# Output of a DFT surrogate for materials that may not exist

Crystal & Symmetry & System & Theory & Remark & (1+/0) charge transition level above the VBM [eV] \\
\hline
MgBaF4 & I41/a & F vacancy & ML-DD-RSH-CAM & further charges may be stable & 8.97 \\
rhombohedral AgInO₂ & R3̄m, no. 166 & Pm atom occupying an Ag lattice site (Pm(Ag)) & ML-hybrid DFT (HSE06) & further charges may be stable; 4f levels left out & 1.57 \\